# A fitted model's guesses (not first-principles results)

- Sr2Si (space group Pnma), (201) surface: ML-r²SCAN+rVV10 IP 2.6 eV
- Ca₂PbGe₃O₉ (space group P1̄), (001) facet: ML-DFT (r2SCAN) IP 6.5 eV
- Dy₀.₆Hf₀.₄O₁.₄₆N₀.₁₆ on top of GaAs: ML-r²SCAN with hybrid band edges (remark: a learned potential made the glass; this method failed a lab check; 4f levels left out) conduction band offset of Dy₀.₆Hf₀.₄O₁.₄₆N₀.₁₆ with respect to GaAs 1.9 eV
- Co₂HgGe (space group Fm3̄m): ML-DFT (r2SCAN) bulk elastic modulus 131 GPa
- Pm-3m FeCo(110) on P42/mnm MgF2(100): ML-r²SCAN+rVV10 (remark: this method failed a lab check) work per unit area to separate the interface into two free surfaces 0.6 J m-2
- YScO3/YLuO3 on BiScO3(001): an ML model of a dielectric-dependent hybrid+SOC (remark: this method failed a lab check) conduction band offset of YLuO₃ with respect to YScO₃ 0.1 eV
- RuAl(110) on top of rock salt-type CaO(001): ML-r²SCAN+rVV10 (remark: this method failed a lab check) reversible work per unit area to separate the interface into two free surfaces 1.1 J m-2
- Ba₂AuIn (space group Fm3̄m): ML-DFT (r2SCAN) estimated band gap 0.0 eV
- Ga₃Y₂F₉ (space group R3̄c): ML-DFT (r2SCAN) effective hole mass 3 m_0
- Ba3CdB5O10(PO4) (space group Pmn21): ML-DFT (r2SCAN) estimated band gap 4.8 eV
- Cu on BAs(001): ML-DFT (r2SCAN) interface energy 1.1 J m-2
- a-Al₂O₃-Li₂O-GeO₂-TiO₂ (24.2 mol% Li₂O, 20 mol% GeO₂ and 13.3 mol% TiO₂, balance Al₂O₃): ML-r²SCAN+rVV10 (remark: a learned potential made the glass) elastic modulus 111 GPa
- RbTmS₂ (space group R3̄m), (101̄4) facet, from the bulk band edges: ML-r²SCAN+rVV10 (remark: 4f levels left out) IP 4.8 eV
- PrTiN₂ (space group Pmmn), (012) facet: an ML model of the study of adsorption in HSE06+D4 (starting from r²SCAN's structures) HSE06+D4 adsorption energy of hydrogen -1.1 eV
- ZrTi₇V₁₆O₅₆ (space group R3̄): ML-DFT (r2SCAN) bulk elastic modulus 37 GPa
- Ca2RhPtP2 (space group Pmc21): ML-DFT (r2SCAN) bulk elastic modulus 101 GPa
- amorphous SiO2/HfO2 with an oxide layer of Rb: ML-DFT (r2SCAN) (remark: a learned potential made the glass; this method failed a lab check; the HfO2 is largely crystalline) ΔVth -2.19 V
- cubic Mg₂Ge(111) on top of cubic ZnSe(110): ML-r²SCAN+rVV10 (remark: this method failed a lab check) work per unit area to separate the interface into two free surfaces 0.6 J m-2
- amorphous Ta36La32Si32 oxynitride with 40% N: ML-hybrid DFT (HSE06) (remark: a learned potential made the glass) estimated energy gap including band tails 3.7 eV
- a-Si₄₈Sb₃₇Ta₁₅: ML-r²SCAN+rVV10 (remark: a learned potential made the glass) energy of formation from the elements 0.2 eV/atom
- LaIn₃RuO₉ (space group P3̄1m): ML-DFT (r2SCAN) formation enthalpy -1.8 eV/atom
- InP (space group R3m), interstitial H: an ML model of the study of a defect (r²SCAN, against HSE06's band edges, with one trapped carrier's self-interaction removed) (remark: further charges may be stable) formation energy of the defect with the Fermi level at mid-gap, under growth conditions that favour it 1.6 eV
- Ga₂AsSe₄ (space group P4/nnc): ML-r²SCAN+rVV10 effective hole mass 1.3 m_0
- Tl₂BaSnTe₄ (space group Cc): ML-r²SCAN+rVV10 estimated band gap 0.9 eV
- Ca2Mg3Be3O8 (space group P-1): ML-DFT (r2SCAN) estimated band gap 5.3 eV
- Mo with Ru in solid solution (700 K): ML-DFT (r2SCAN) ΔG_seg (bulk → GB) -0.9 eV
- MnPd (space group P6₃/mmc), (101̄1) facet: ML-DFT (r2SCAN) surface energy 1.7 J m-2
- Li₃AuS₂ (space group Ibam): ML-HSE06+D3 formation enthalpy -1.1 eV/atom
- Ir₆₈B₂₅Mg₇ metallic glass: ML-DFT (r2SCAN) (remark: a learned potential made the glass; the modulus is about 15% above a fully relaxed glass's) elastic modulus 175 GPa
- a-Al₀.₇₅Mg₀.₂₅O₀.₅₂N₀.₅₇: ML-r²SCAN+rVV10 (remark: a learned potential made the glass) dens. 3.0 g/cm³
- Ca₂SnGeP₄ (space group I4̄), H interstitial: an ML model of the study of a defect (r²SCAN, against HSE06's band edges) (remark: further charges may be stable) formation energy of the defect with the Fermi level at mid-gap, under growth conditions that favour it 1.3 eV
- YPt (space group Cmcm): ML-PBEsol+SOC ρ(300 K) 16 μΩ·cm